BaBiSbO6 (P-31c), Cl on O's site by ML-DD-RSH-CAM (remark: further charges may be stable) -> trap level Et − Ev (0/+) 3.85 eV
orthorhombic BaCuScTe2Se (Cmcm, No. 63), Gd substituting for Ba (GdBa) by ML-r²SCAN+rVV10 with HSE06 band edges (remark: further charges may be stable; 4f levels left out) -> trap level Et − Ev (0/+) 1.00 eV
monoclinic NaLiThS3 (P21/m, No. 11), F substituting for S (FS) by ML-r²SCAN with HSE06 band edges (remark: further charges may be stable) -> trap level Et − Ev (0/+) 3.04 eV
tetragonal ZrP2S6 (P42/m, No. 84), F substituting for S (FS) by ML-r²SCAN with HSE06 band edges (remark: further charges may be stable) -> trap level Et − Ev (0/+) 1.44 eV